Crystal	Symmetry	Theory	Total infrared intensity [km/mol]
FH2HoO2	P-1	ML-r2SCAN+rVV10 and r2SCAN	2793